- LuGaN2 in P3m1: ML-DFT-r2SCAN estimated band gap 1.72 eV
- V5MoAl2 in P-4m2: ML-DFT-r2SCAN estimated band gap 0.00 eV
- Zr2SbO2 in I4/mmm: ML-DFT-r2SCAN estimated band gap 0.00 eV
- K4La3BiO8 (potassium lanthanum bismuth oxide) in R-3m: ML-DFT-r2SCAN estimated band gap 3.53 eV
- LuZr2As3 (lutetium zirconium arsenide) in R-3m: ML-r2SCAN+rVV10 estimated band gap 0.00 eV
- Pt2IrSe4 (platinum iridium selenide) in R-3m: ML-DFT-r2SCAN estimated band gap 0.00 eV
- Rb3K2US6 (rubidium potassium uranium sulfide) in C2/m: ML-r2SCAN+U estimated band gap 1.29 eV
- NaKAs2O6 in C2/c: ML-DFT-r2SCAN estimated band gap 3.94 eV
- Ti2GaN in R-3m: ML-DFT-r2SCAN estimated band gap 0.00 eV
- Y-Rh-Ag compound Y6Rh2Ag in Immm: ML-DFT-r2SCAN estimated band gap 0.00 eV
- Zr-Cu-Ag-Au compound Zr32Cu3Ag12Au in P4/mmm: ML-DFT-r2SCAN estimated band gap 0.00 eV
- LiTl6WO12 in P21/c: ML-DFT-r2SCAN estimated band gap 0.00 eV
- Cu2Ga2TeS3 in C2: ML-DFT-r2SCAN estimated band gap 0.98 eV
- Mg-In-Pd-Pt compound MgIn6Pd3Pt in P6_3mc: ML-DFT-r2SCAN estimated band gap 0.00 eV
- Ba5Sn2O2 (barium tin oxide) in C2/m: ML-r2SCAN+rVV10 estimated band gap 0.24 eV
- LaSiRuO6 in P312: ML-r2SCAN+U estimated band gap 1.38 eV
- Sc4Zr3MoO8 (scandium zirconium molybdenum oxide) in R-3m: ML-DFT-r2SCAN estimated band gap 0.00 eV
- B4SiO8 in P-4m2: ML-DFT-r2SCAN estimated band gap 7.36 eV
- TaSbS4 in C2/m: ML-r2SCAN+rVV10 estimated band gap 0.07 eV
- CsPtMo3O10 (cesium platinum molybdenum oxide) in P2_1/m: ML-r2SCAN+U estimated band gap 0.57 eV
- Ca2TeCl2 in P-3m1: ML-r2SCAN+rVV10 estimated band gap 3.02 eV
- CuV2Te4 (copper vanadium telluride) in R3: ML-r2SCAN+rVV10 estimated band gap 0.00 eV
- La5Y2Sb2Se5 in Fm-3m: ML-r2SCAN+rVV10 estimated band gap 0.00 eV
- La-Mg-Bi compound La4MgBi5 in I4/m: ML-DFT-r2SCAN estimated band gap 0.00 eV
- Lu4Si3As in Cmmm: ML-DFT-r2SCAN estimated band gap 0.00 eV
- LaO(OH) in P21/m: ML-DFT-r2SCAN estimated band gap 4.35 eV
- La3Au8Zn in R3m: ML-DFT-r2SCAN estimated band gap 0.00 eV
- Ba-Mg-Sn compound BaMg2Sn in P4/nmm: ML-DFT-r2SCAN estimated band gap 0.00 eV
- Ba2YGaS5 in Cmc21: ML-r2SCAN+rVV10 estimated band gap 2.08 eV
- Ba5Zn3O in P4/mmm: ML-r2SCAN+rVV10 estimated band gap 0.00 eV
- Rb6Y5In2Ag3F30 in P2_1/c: ML-DFT-r2SCAN estimated band gap 3.18 eV
- Ag2BeZrS4 (silver beryllium zirconium sulfide) in Fdd2: ML-DFT-r2SCAN estimated band gap 1.67 eV